A neutral germanium vacancy defect (Vac$_\text{Ge}$) in Pt$_{3}$Ge in Pnma (Ge-rich) was studied in ML-DFT-r2SCAN, where its defect formation energy equals 1.7 eV.
Within ML-DFT-r2SCAN, a neutral Ge vacancy in SnGeSi4 in P2/m (Ge-rich) is found to have a defect formation energy of 2.5 eV.
A neutral Se vacancy in S2Se3 in R-3m (Se-rich) was studied in ML-r²SCAN+rVV10, where its defect formation energy equals 0.3 eV.
A neutral copper vacancy defect (Vac$_\text{Cu}$) in Cu$_{4}$ZnO$_{5}$ in I4 (Cu-rich) was studied in ML-DFT-r2SCAN, where its defect formation energy equals 1.8 eV.
Within ML-r²SCAN+U, a neutral oxygen vacancy defect (Vac$_\text{O}$) in KLi$_{3}$Fe(C$_{2}$O$_{4}$)$_{3}$ in C2/c (O-rich) is found to have a defect formation energy of 4.3 eV.
Within ML-DFT-r2SCAN, a neutral nitrogen vacancy defect (Vac$_\text{N}$) in MgAl$_{2}$HfN$_{4}$ in P$\bar{3}$m1 (N-rich) is found to have a defect formation energy of 4.2 eV.
Within ML-DFT-r2SCAN, a neutral Bi vacancy in BBi in P-1 (Bi-rich) is found to have a defect formation energy of 1.5 eV.
Within ML-DFT-r2SCAN, a neutral silver vacancy defect (Vac$_\text{Ag}$) in Ag$_{2}$CdGeS$_{2}$Se$_{2}$ in C2 (Ag-rich) is found to have a defect formation energy of 0.5 eV.
Within ML-DFT-r2SCAN, a neutral oxygen vacancy defect (Vac$_\text{O}$) in NiCr$_{3}$Ru$_{4}$(BO$_{3}$)$_{8}$ in P1 (O-rich) is found to have a defect formation energy of 4.7 eV.
Within ML-DFT-r2SCAN, a neutral silver vacancy defect (Vac$_\text{Ag}$) in Zr$_{2}$MnAgAs$_{2}$O$_{2}$ in P$\bar{4}$m2 (Ag-rich) is found to have a defect formation energy of 0.0 eV.
A neutral boron vacancy defect (Vac$_\text{B}$) in Mg$_{2}$Li$_{5}$PdB$_{2}$ in P2 (B-rich) was studied in ML-DFT-r2SCAN, where its defect formation energy equals 1.1 eV.
A neutral selenium vacancy defect (Vac$_\text{Se}$) in CdAl$_{4}$As$_{4}$Se in R3m (Se-rich) was studied in ML-r²SCAN+rVV10, where its defect formation energy equals 2.5 eV.
Within ML-r²SCAN+U, a neutral oxygen vacancy defect (Vac$_\text{O}$) in Pb$_{3}$Fe$_{10}$O$_{17}$ in R$\bar{3}$m (O-rich) is found to have a defect formation energy of 3.0 eV.
A neutral nickel vacancy defect (Vac$_\text{Ni}$) in Ni$_{5}$CuGa$_{2}$ in Pbam (Ni-rich) was studied in ML-DFT-r2SCAN, where its defect formation energy equals 1.1 eV.
Within ML-DFT-r2SCAN, a neutral Se vacancy in Nb5Se4 in P21/c (Se-rich) is found to have a defect formation energy of 3.5 eV.
A neutral neptunium vacancy defect (Vac$_\text{Np}$) in KNpGeO$_{5}$ in C2/c (Np-rich) was studied in ML-DFT-r2SCAN, where its defect formation energy equals 12.6 eV.